Machine-learning estimates, not calculations

1. SiC (space group F-43m), interstitial Ni atoms, q = +2, 3C: surrogate r2SCAN diffusion barrier 2.83 eV